# Output of a DFT surrogate for materials that may not exist (not first-principles results)

cesium hexafluororhenate(IV) (Cs2ReF6) in P-3m1, trigonal by ML-r2SCAN -> bulk modulus 27 GPa